# Surrogate-model predictions for possibly hypothetical materials

Si (110) contacted by ScCu$_2$Ga, with S segregated at the interface | ML-r2SCAN | γ$_{int}$ 0.00 J m-2
SiGe (110) contacted by TaC | ML-r2SCAN | γ$_{int}$ 1.24 J m-2
ZnS (110) contacted by RhGa | ML-r2SCAN | γ$_{int}$ 1.27 J m-2
TiTe on diamond(001) | ML-r2SCAN | γ$_{int}$ 3.36 J m-2